Ba2CaSb2 (#142) by ML-r²SCAN+rVV10 -> mean phonon frequency 96 cm-1
SrCoAs (Cm) by ML-DFT-r2SCAN -> mean phonon frequency 150 cm-1
Ba2FePaO6 (#225) by ML-r²SCAN+U -> mean phonon frequency 266 cm-1
Ba2As6O11 (#1) by ML-DFT-r2SCAN -> mean phonon frequency 321 cm-1